# Learned estimates of DFT results for materials that may not exist (not calculations)

hafnium magnesium strontium oxynitride glass (Hf0.5Mg0.36Sr0.14O1.369N0.087) was studied in ML-r2SCAN with HSE06's shift (remark: a learned potential made the glass; this method failed a lab check), where its estimated Tauc band gap equals 4.69 eV.
Te0.47Ga0.38Sb0.15 glass was studied in ML-r2SCAN with HSE06's shift (remark: a learned potential made the glass; this method failed a lab check), where its estimated Tauc band gap equals 0.86 eV.